Within ML-r2SCAN, CaAmRuO5 [No. 55] (at 300 kelvin) is found to have a tunnelling contribution as a percentage of thermal conductivity of 15.6.